Surrogate-model predictions for known or invented materials (not calculations)

Calculations on non-crystalline SiO2–Al2O3–P2O5 (78.8 mol% SiO2, 12.1 mol% Al2O3, 9.1 mol% P2O5) with ML-r2SCAN with HSE06's shift (remark: a learned potential made the glass; this method failed a lab check) yield an estimated Tauc gap of 7.26 eV.
Calculations on non-crystalline In10Te62Se28 (at.%) with ML-r2SCAN with HSE06's shift (remark: a learned potential made the glass; this method failed a lab check) yield an estimated Tauc gap of 0.64 eV.
With ML-r2SCAN with HSE06's shift, we obtain for amorphous Hf38Nb33Si29 oxide (remark: a learned potential made the glass; this method failed a lab check) an estimated Tauc gap of 4.51 eV.
With ML-r2SCAN with HSE06's shift, we obtain for non-crystalline SnO2–Ga2O3–ZnO (56.1 mol% SnO2, 22 mol% Ga2O3, 22 mol% ZnO) (remark: a learned potential made the glass; this method failed a lab check) an estimated Tauc gap of 2.45 eV.